Within ML-r2SCAN+rVV10, cubic BaCaCuAs (F-43m, No. 216) is found to have a mean sound speed of 2.4 km/s. Within ML-r2SCAN with spin–orbit coupling, tetragonal Ca2SrSc2O6 (I4/mmm, No. 139) is found to have a conduction spin splitting coefficient α of 0.000 eV Å. triclinic CdV2(C2O7)2 (P-1, No. 2) (T/K = 300) was studied in ML-r2SCAN+U, where its lattice thermal diffusivity equals 1.0 mm²/s. As on S's site in InS (R3m) (in the growth that favours it most) was studied in ML-r2SCAN+rVV10 with HSE06 band edges (remark: further charges may be stable), where its formation energy with Fermi level at valence band top (charge 0) equals 1.4 eV.